Values estimated by a neural network (not first-principles results)

With ML-r²SCAN+rVV10, we obtain for a (1 0 1)-oriented surface of In2Se2S (No. 44) a filled surface states above valence top of 0.187 eV.
Calculations on La2GaPt4Sb3 (P-4m2) with ML-r2SCAN meta-GGA yield a rms Fermi velocity of 6.10 ×10⁵ m/s.
Calculations on PdNi3Cu2 (No. 164) with ML-r2SCAN meta-GGA yield a reflectance (450 nm) of 60.2 %.
With ML-r2SCAN meta-GGA, we obtain for MnNi2Rh3 (No. 123) a unscreened plasma energy of free electrons of 5.40 eV.
With ML-r2SCAN meta-GGA, we obtain for LuMg2 (No. 194) a hydrostatic bulk modulus of 48 GPa.
With ML-r²SCAN+rVV10, against HSE06's band edges, we obtain for zinc on the aluminum site (Zn_Al) in MgAlSbTe (No. 29) a defect's deepest level, from the nearer band edge of 0.364 eV.
With ML-r2SCAN meta-GGA, we obtain for Ti7Si3Ag2Pt15 (P-42m) an elastic constant (C33) of 293 GPa.
Calculations on SrAg2Ge2 (No. 129) with ML-r2SCAN meta-GGA yield a unscreened plasma energy of free electrons of 5.24 eV.
Calculations on HfV3CuNi3Rh7 (C2/m) with ML-r2SCAN meta-GGA yield a states at Fermi level of 0.68 per eV per atom.
With ML-r2SCAN meta-GGA, we obtain for Ca5Bi2Al (P-3m1) a reflectance (550 nm) of 40.2 %.
With ML-r²SCAN+U, we obtain for As3MgMo2Se9 (No. 5) a mean phonon frequency of 158 cm-1.
With ML-r2SCAN meta-GGA, we obtain for Ta2IrSb3 (No. 123) a density of 12.2 g/cm³.